Estimates from a network trained on simulations (not simulated directly)

ML-r2SCAN+rVV10 run on Rb3BeCl5 (space group I4/mcm) finished: average electron effective mass = 0.4 m₀
ML-r2SCAN+rVV10 run on Cu₆H₈N₂ (space group P2₁/c, #14) finished: G = 16 GPa
ML-r2SCAN+rVV10 run on Pd(111)/VTc(110) (remark: this method failed a lab check) finished: interface separation energy = 5.1 J/m^2
ML-r2SCAN run on amorphous Zr87Ga13 oxide (remark: a learned potential made the glass) finished: total dielectric constant (electronic + ionic) = 22
ML-r2SCAN run on amorphous Mg₀.₆₄Ge₀.₂₈Ta₀.₀₈O₀.₇₁₅N₀.₄₅₇ (remark: a learned potential made the glass) finished: per-atom formation energy = -1.9 eV/atom
ML-r2SCAN run on Ni₃AlO₆ (space group R3, #146), (02-21) surface plane finished: valence band maximum below the vacuum level = 6.2 eV
ML-r2SCAN+rVV10 run on InAlP2 (space group P-4m2), (112) surface finished: valence band maximum below the vacuum level = 5.7 eV
ML-r2SCAN+rVV10 with HSE06 band edges run on SrMg₂N₂(0001) contacted by YPd₃(111) (remark: this method failed a lab check) finished: electron Schottky barrier = 1.7 eV
ML-r2SCAN run on Ca₈MgAl₆S₁₈ (space group Pbcn, #60) finished: effective mass of holes = 4 m₀
ML-r2SCAN+rVV10 run on Fm-3m Na2O(110) on Fm-3m NaBr(100), fit 2 (remark: this method failed a lab check) finished: interface separation energy = 0.4 J/m^2
ML-r2SCAN run on Ti₃Se₄ (space group F-43m, #216) finished: ωp = 1.0 eV
ML-r2SCAN run on MgHf₆Sb (space group P4/mmm, #123) finished: G = 49 GPa